Rough figures, taken from calculations and perturbed at random

According to approximate hybrid DFT (HSE06), the Mg–W complex (Mg$_\text{Hf}$–W$_\text{Hf}$) in hafnium zirconate [Pc] (ordered mixed crystal) has an E$_{c}$ − ε(-1/-2) of 1.83 eV. At the approximate hybrid DFT (HSE06) level, the Cl–Li complex (Cl$_\text{O}$–Li$_\text{Ga}$) in beta-gallium sesquioxide [C2/m] shows an E$_{c}$ − ε(0/-1) of 3.06 eV. According to approximate hybrid DFT (HSE06), the C–N complex (C$_\text{Si}$–N$_\text{C}$) in 4H-carborundum [P6$_{3}$mc] has an E$_{c}$ − ε(0/-1) of -0.04 eV. According to approximate hybrid DFT (HSE06), the Ge–Ti complex (Ge$_\text{Al}$–Ti$_\text{Al}$) in alpha-aluminum(III) oxide (remark: some electrons of Ge_Al–Ti_Al(-3) may be the host's own) has an E$_{c}$ − ε(-2/-3) of 0.47 eV. At the approximate hybrid DFT (HSE06) level, the P–vacancy complex (P$_\text{S}$–V$_\text{Mo}$) in 2H-moly disulfide (remark: P_S–v_Mo(+1) can rearrange into a lower defect; P_S–v_Mo(0) can rearrange into a lower defect; P_S–v_Mo can rearrange into a lower defect; at or just beyond a band edge in HSE06) shows a donor ionization energy (+1/0) of 1.34 eV. According to approximate hybrid DFT (HSE06), the vacancy–H complex (V$_\text{C}$–H$_\text{i}$) in diamond (carbon) has an E$_{c}$ − ε(0/-1) of 2.84 eV. At the approximate hybrid DFT (HSE06) level, the C–vacancy complex (C$_\text{B}$–V$_\text{N}$) in h-boron nitride (remark: C_B–v_N can rearrange into a lower defect) shows a donor ionization energy (+1/0) of 2.5 eV. At the approximate hybrid DFT (HSE06) level, the Be–vacancy complex (Be$_\text{B}$–V$_\text{B}$) in cubic boron monoarsenide [F$\bar{4}$3m] shows an E$_{c}$ − ε(-1/-2) of 0.58 eV. According to approximate hybrid DFT (HSE06), the As–Si complex (As$_\text{Si}$–Si$_\text{i}$) in elemental silicon (remark: As_Si–Si_i(0) has rearranged away from the named sites) has a donor ionization energy (+1/0) of 0.23 eV. According to approximate hybrid DFT (HSE06), the B–S complex (B$_\text{Ga}$–S$_\text{As}$) in gallium monoarsenide has a donor ionization energy (+1/0) of 0.35 eV. According to approximate hybrid DFT (HSE06), the C–O complex (C$_\text{Si}$–O$_\text{i}$) in alpha-quartz silicon(IV) oxide (remark: the host may rearrange around C_Si–O_i(+2)) has an E$_{c}$ − ε(+2/+1) of 7.41 eV. According to approximate hybrid DFT (HSE06), a missing Ge atom in zinc-blende GeSi (ordered mixed crystal) (remark: v_Ge(0) can rearrange into a lower defect; v_Ge(-1) can rearrange into a lower defect) has an E$_{c}$ − ε(0/-1) of 0.76 eV. According to approximate hybrid DFT (HSE06), the P–vacancy complex (P$_\text{Te}$–V$_\text{Te}$) in zinc telluride (remark: the host may rearrange around P_Te–v_Te(-1); P_Te–v_Te can rearrange into a lower defect) has an E$_{c}$ − ε(+1/-1) of 0.87 eV. At the approximate hybrid DFT (HSE06) level, C on O's site next to interstitial F in monoclinic HfO2 [P21/c] (remark: C_O–F_i(+5) can rearrange into a lower defect; C_O–F_i(+5) may not be converged; C_O–F_i(+4) can rearrange into a lower defect; C_O–F_i can rearrange into a lower defect) shows an E$_{c}$ − ε(+5/+4) of 3.93 eV.